Surrogate-model predictions

Compound & System & Functional & Result \\
\hline
polar orthorhombic HfO2 & nearest-neighbour pair of Fe at an interstitial site and the Se-on-O substitution & ML-estimated HSE06 & energy gain upon Se_O(0) + Fe_i(+3) → Se_O–Fe_i(+3) 0.49 eV \\
wurtzite GaN & Sn atom occupying a Ga site paired with a F atom at an interstitial site & surrogate HSE06 & binding energy (positive if they attract) (Fermi level at the valence band's top) -0.59 eV \\
α-Al2O3 & empty Al lattice site paired with the Li_Al substitutional defect at nearest-neighbour distance & ML-predicted HSE06 & binding energy (positive if they attract) (Li_Al(-1) + v_Al(0) → Li_Al–v_Al(-1)) 1.03 eV \\